Machine-learning estimates, not calculations

- monoclinic HfO2, complex formed by the C interstitial and a substitutional Lu impurity at the Hf site (C_i–Lu_Hf): surrogate HSE06 (remark: shallow levels aren't counted) E(3-/4-) - E_VBM 5.55 eV
- α-Al2O3, complex formed by the F interstitial and a substitutional As impurity at the O site (F_i–As_O): ML-predicted HSE06 (remark: shallow levels aren't counted) E_CBM - E(4+/2+) 6.89 eV
- CdTe, complex formed by a substitutional F impurity at the Te site and a substitutional Br impurity at the Te site (FTe–BrTe): estimated HSE06 E_bind for (Br_Te-F_Te)[2+] from Br_Te[1+] + F_Te[1+] (positive = bound) 0.02 eV
- HfZrO4 (Pc), complex formed by a substitutional Y impurity at the Hf site and a substitutional Re impurity at the Hf site (YHf–ReHf), ordered arrangement of the alloy atoms: ML-predicted HSE06 (remark: shallow levels aren't counted) E(1+/0) - E_VBM 2.83 eV
- GaN, complex formed by a substitutional Sn impurity at the Ga site and a substitutional Se impurity at the N site (SnGa–SeN): surrogate HSE06 E_bind for (Se_N-Sn_Ga)[2+] from Se_N[1+] + Sn_Ga[1+] (positive = bound) -0.85 eV
- 4H-SiC (P6_3mc), diffusion of the Lu_Si-V_Si complex, 2- charge state: estimated r²SCAN migration barrier 3.52 eV
- AlN, complex formed by the Ni interstitial and a substitutional La impurity at the Al site (Ni_i–La_Al): ML-predicted HSE06 E_bind for (La_Al-Ni_i)[1-] from La_Al[0] + Ni_i[1-] (positive = bound) 0.55 eV
- C (Fd-3m), interstitial Be next to interstitial Cu: ML-predicted HSE06 (remark: shallow levels aren't counted) E(1+/0) - E_VBM 3.16 eV